Estimates for ideal, clean interfaces

According to ML-predicted r2SCAN+rVV10, R-3m Bi(01-12) on P213 FeSi(110) (remark: this method failed a lab check: work of separation) has a separation work of 1.54 J/m².

At the ML-predicted r2SCAN+rVV10 level, ZrPtGe(100) [Pnma] on a SmSF(001) [P4/nmm] substrate (remark: this method failed a lab check: work of separation) shows a separation work of 2.36 J/m².